Task: estimate the ML-r2SCAN with HSE06 band edges result for the β-Ga2O3(100)/V3B2 interface (remark: this method failed a lab check).
Answer: electron injection barrier 0.2 eV